{"compound": "FrNaHfO3 (francium sodium hafnium oxide)", "space_group": "Amm2, orthorhombic", "method": "ML-r2SCAN meta-GGA", "hole mass [m_0]": 2.69}
{"compound": "Tl4Ta2O7 (thallium tantalum oxide)", "space_group": "P-3m1, trigonal", "method": "ML-r2SCAN+rVV10", "hole mass [m_0]": 1.12}
{"compound": "K14CrFe7Cl30 (potassium chromium iron chloride)", "space_group": "P21, monoclinic", "method": "ML-r2SCAN+U+rVV10", "hole mass [m_0]": 41}
{"compound": "La2Sb2O7", "space_group": "P1", "method": "ML-r2SCAN meta-GGA", "hole mass [m_0]": 2.75}
{"compound": "KVSnMo2O11", "space_group": "P21", "method": "ML-r2SCAN+rVV10", "hole mass [m_0]": 6.9}
{"compound": "O25 P1 Ta9", "space_group": "P21/m, monoclinic", "method": "ML-r2SCAN meta-GGA", "hole mass [m_0]": 5.7}
{"compound": "Fr3Rb2AuTe2 (francium rubidium gold telluride)", "space_group": "Cmc21, orthorhombic", "method": "ML-r2SCAN+rVV10", "hole mass [m_0]": 2.76}
{"compound": "SrSnCr2O8", "space_group": "R3m", "method": "ML-r2SCAN+U", "hole mass [m_0]": 5.1}
{"compound": "C6H10O5", "space_group": "C2, monoclinic", "method": "ML-r2SCAN+rVV10", "hole mass [m_0]": 6.6}
{"compound": "NaSrB2NO7", "space_group": "P21", "method": "ML-r2SCAN meta-GGA", "hole mass [m_0]": 11.7}
{"compound": "CsAc(SO4)2", "space_group": "P21/m", "method": "ML-r2SCAN meta-GGA", "hole mass [m_0]": 10.8}
{"compound": "Ag2 Br1 C6 F5 O5 Se1", "space_group": "P21/c, monoclinic", "method": "ML-r2SCAN+rVV10", "hole mass [m_0]": 4.7}
{"compound": "F6 Mn1 Te1", "space_group": "P-1, triclinic", "method": "ML-r2SCAN+U", "hole mass [m_0]": 5.4}
{"compound": "CaCdSe2 (calcium cadmium selenide)", "space_group": "R3m, rhombohedral", "method": "ML-r2SCAN+rVV10", "hole mass [m_0]": 1.25}
{"compound": "Cs2 P2 Si1", "space_group": "Ibam, orthorhombic", "method": "ML-r2SCAN+rVV10", "hole mass [m_0]": 0.92}
{"compound": "K2 La2 O7 Sb2", "space_group": "P-3m1, trigonal", "method": "ML-r2SCAN meta-GGA", "hole mass [m_0]": 1.89}